ScSbSe$_{4}$ (P2$_{1}$/c, No. 14), temp. 300 K by ML-r²SCAN → phonon thermal conductivity of the isotopically pure crystal 2.01 W/m·K
Y$_{3}$LaN$_{4}$ (Cm, No. 8) by ML-r²SCAN → lattice contribution to the thermal conductivity at 300 K (directional average, single isotope per element, r2SCAN + BTE) 13.8 W/m·K
Cr$_{2}$NiSe$_{4}$ (C2/m, No. 12), temp. 300 K by ML-r²SCAN → phonon thermal conductivity of the isotopically pure crystal 4.4 W/m·K
InBaPSe (R3m, No. 160) by ML-r²SCAN → lattice contribution to the thermal conductivity at 300 K (directional average, single isotope per element, r2SCAN + BTE) 3.4 W/m·K
HfSrN$_{2}$ (P6$_{3}$/mmc, No. 194), temp. 300 K by ML-r²SCAN → phonon thermal conductivity of the isotopically pure crystal 9.0 W/m·K
Sr6Lu2Ga4O15 (P21), at 300 K by ML-r²SCAN → phonon thermal conductivity of the isotopically pure crystal 1.18 W/m·K
C$_{6}$H$_{8}$N$_{2}$O$_{3}$ (P$\bar{1}$, No. 2) by ML-r²SCAN → lattice contribution to the thermal conductivity at 300 K (directional average, single isotope per element, r2SCAN + BTE) 1.74 W/m·K
ZnMn$_{3}$Se$_{3}$S (P4/nmm, No. 129), temp. 300 K by ML-r²SCAN → phonon thermal conductivity of the isotopically pure crystal 5.7 W/m·K
Na$_{2}$P$_{2}$S$_{5}$ (P$\bar{3}$, No. 147), temp. 300 K by ML-r²SCAN → phonon thermal conductivity of the isotopically pure crystal 0.78 W/m·K
NH4Cl (R3m), at 300 K by ML-r²SCAN → phonon thermal conductivity of the isotopically pure crystal 3.8 W/m·K
Tl$_{2}$Ge$_{2}$BiP$_{3}$O$_{16}$ (P$\bar{1}$, No. 2) by ML-r²SCAN → lattice contribution to the thermal conductivity at 300 K (directional average, single isotope per element, r2SCAN + BTE) 1.83 W/m·K
ScBiO2Te (I4mm), at 300 K by ML-r²SCAN → phonon thermal conductivity of the isotopically pure crystal 2.65 W/m·K